README: all listed values are machine-learned estimates of what the stated method would give and should not be cited as calculations or measurements. Some random noise has been added.

Going by surrogate r²SCAN+rVV10, the work of adhesion (energy per area to part the interface into relaxed surfaces, leaving the impurity where the energy is lower) for the titanium(0001)/rutile-type zinc fluoride (100) stack with Cl at a dose of 8.2e14 cm^-2 between the layers (remark: this method has passed no lab check, and failed one on pairs that react) should be 0.8 J m-2.
Note on aluminum(111) on hafnium oxide (101) (tetragonal zirconia type) with an amount of C equivalent to 1/4 ML trapped beneath the film (remark: this method failed a lab check: a work of adhesion's change between two substrates): relaxed work of separation (impurity left on the energetically preferred surface) with surrogate r²SCAN+rVV10 is 1.8 J m-2.
Applied to Al occupying one Si site at the interface of silicon(110) with an overlayer of Nb3Rh (remark: an idealized interface), surrogate r2SCAN meta-GGA gives the segregation energy (negative when the best interface site is more stable than a site inside the semiconductor) as -1.42 eV.
In the case of an overlayer of indium(101) on Al-terminated 211 MAX-type Ta2AlC(0001) with Cr at an areal density of 2.0 nm^-2 at the buried interface (remark: not checked against measurements), the impurity-modified work of separation from surrogate r2SCAN meta-GGA is 1.7 J m-2.
Surrogate r²SCAN+rVV10 | the iridium(111)/wurtzite-type gallium nitride (10-10) interface with 1.4e15 atoms/cm² of P (remark: this method failed its lab check) | separation energy per unit area (after relaxation, impurity kept on the side that minimizes the energy) | 1.3 J m-2
The short answer is that the surrogate r2SCAN meta-GGA bulk-to-interface segregation energy for the Co_i defect at the niobium digermanide/SiGe(110) interface (remark: an idealized interface) is -2.33 eV.
For the binding energy (positive if they attract) (between neutral defects) of the complex formed by a Ta interstitial defect and a Na atom occupying a Mo lattice site in molybdenite (molybdenum disulfide) (#194), surrogate HSE06 hybrid DFT yields 2.3 eV.
At the surrogate HSE06 hybrid DFT level, the complex binding energy for neutral defects (> 0 is attractive) for a substitutional Ta impurity at the B site next to a substitutional Zn impurity at the B site in zinc blende BAs is 1.43 eV.
Question: For the C–Bi complex (CO–BiO) in cubic yttria, what is the complex binding energy for neutral defects (energy cost of separating the pair) in surrogate HSE06 hybrid DFT? Answer: about 2.5 eV.
The predicted binding energy of the complex for neutral pair from neutral constituents (energy cost of separating the pair) for the (Cᵢ–Re_Ge) defect complex in diamond-cubic Ge, using surrogate HSE06 hybrid DFT, is about 2.29 eV.
Our surrogate HSE06 hybrid DFT estimate of the binding energy (positive if they attract) (between neutral defects) for the P-Ag pair (P_O–Ag_i) in cubic scandium oxide is 3.79 eV.
The predicted association energy (neutral defects, positive if bound) for the N_i-S_i associate in C (carbon) (No. 227), using surrogate HSE06 hybrid DFT, is 5.77 eV.
The value we adopt for the surrogate r2SCAN meta-GGA film-substrate work of separation (including relaxation, with the impurity remaining on the surface where it is more stable) of the palladium(111)/rutile-type iridium oxide (101) junction incorporating 4.1 atoms of H per square nanometre (remark: not checked against measurements) is 1.53 J m-2.
In this work, the interfacial dopant segregation energy for a single C atom replacing Si at the interface of Rh2Sn on silicon(111) (remark: an idealized interface) at the surrogate r2SCAN meta-GGA level is -0.8 eV.
We consider As on O's site next to Hf on Cu's site in Cu2O (Pn-3m), for which the surrogate HSE06 hybrid DFT binding energy for neutral defects (positive = bound) is about 0.93 eV.
The surrogate r2SCAN meta-GGA value of the segregation energy (negative when the best interface site is more stable than a site inside the semiconductor) for substitutional N on the Si site in the interfacial region of rhenium (hcp)/silicon(110) (remark: an idealized interface) is about -3.1 eV.
